ML-r2SCAN+rVV10 gives the single-layer SnS2/Sn (101) interface a work of separation without relaxation of 0.53 J/m2.
ML-r2SCAN+rVV10 predicts that the single-layer BiOI/CoSi2 (110) interface has a work of separation without relaxation of 0.32 J/m2.
ML-r2SCAN+rVV10 predicts that the single-layer MoS2/Pt (111) interface has a work of separation without relaxation of 1.22 J/m2.
ML-r2SCAN+rVV10 gives the single-layer ZrS3/Ti (10-11) interface a work of separation without relaxation of 6.77 J/m2.
ML-r2SCAN+rVV10 gives the single-layer WS2/VN (100) interface a work of separation without relaxation of 0.57 J/m2.
ML-r2SCAN+rVV10 gives the single-layer ZrS2/Ag (110) interface a work of separation without relaxation of 0.92 J/m2.
ML-r2SCAN+rVV10 predicts that monolayer BiOCl on Cd(0001) has a work of separation without relaxation of 0.31 J/m2.
ML-r2SCAN+rVV10 gives the single-layer WSSe (S side down)/Ru (0001) interface a work of separation without relaxation of 1.46 J/m2.
ML-r2SCAN+rVV10 gives the single-layer GaSe/Ag (111) interface a work of separation without relaxation of 0.50 J/m2.
ML-r2SCAN+rVV10 predicts that the single-layer MoSi2N4/Al (111) interface has a work of separation without relaxation of 0.32 J/m2.
ML-r2SCAN+rVV10 predicts that the single-layer h-BN/Ag (110) interface has a work of separation without relaxation of 0.39 J/m2.
ML-r2SCAN+rVV10 predicts that the single-layer GeSe/Sb (0001) interface has a work of separation without relaxation of 0.36 J/m2.